All values below are estimates from a machine-learned model of what the named method would give, not calculations or measurements. Some random noise has been added.

The ML-r2SCAN functional places the interface segregation energy (referenced to the dopant inside the semiconductor, negative if the best interface site attracts it) for a single C atom replacing Si at the interface that Si(111) forms with W (bcc) (remark: an idealized interface) at 0.42 eV.
ML-r2SCAN | the Ga/Si(111) interface with an interstitial Nb atom (remark: an idealized interface) | dopant segregation energy (best interface site relative to the semiconductor interior, negative if the interface is preferred) | about -1.7 eV
The ML-r2SCAN data give the minimum segregation energy (interface minus semiconductor interior, at the most favourable site) for the Al_Si substitutional defect at the V3Ge/Si(111) interface (remark: an idealized interface) as -1.42 eV.
If ML-r2SCAN is used for Te on the Si sublattice located at the Si(111)/Sr boundary (remark: an idealized interface), the resulting segregation energy (negative when the best interface site is more stable than a site inside the semiconductor) is about -1.98 eV.
ML-r2SCAN | the NiGa/SiGe(001) heterointerface hosting one As atom in place of a host Si atom (remark: an idealized interface) | interface segregation energy | -0.4 eV
For the energy of segregation (dopant at the optimal interface site minus dopant in the semiconductor) of an extra W atom between lattice sites where Er5Si3 meets Si(111) (remark: an idealized interface), ML-r2SCAN yields -1.9 eV.
If ML-r2SCAN is used for W at an interstitial site at the PdGe/Ge(001) interface (remark: an idealized interface), the resulting segregation energy (minimum dopant energy over interface sites minus its energy within the semiconductor) is -2.79 eV.
